Machine-learning estimates, not calculations

wurtzite AlN, first-neighbour pair formed by Ge at a site normally held by Al and interstitial Mn / ML-estimated HSE06 / binding energy of the pair in charge state -1: 0.99 eV
crystalline InGaZnO4, with Ga and Zn ordered in rows, Be_Zn-Li_In complex / ML-HSE06 / binding energy (attraction positive) for Be_Zn(+1) + Li_In(0) → Be_Zn–Li_In(+1): 0.42 eV
tetragonal SrTiO3, substitutional C on the O sublattice paired with C substituting for Sr / ML-HSE06 / binding energy with pair and constituents neutral: 2.77 eV
alpha-quartz SiO2 in P3221, Al_Si-V_Si complex / ML-predicted HSE06 / energy gain upon Al_Si(-1) + v_Si(-1) → Al_Si–v_Si(-2): 0.69 eV